ZnGa0.63Al1.37O4 has an ML-estimated total thermal conductivity of approximately 6.0 W/(m K).
Rb$_2$PtO$_2$ has an ML-estimated band gap of approximately 2.13 eV.